Surrogate-model predictions

crystal, functional, work of separation [J/m2]
Li (100) on CoGa (111), ML-predicted r2SCAN+rVV10, 2.6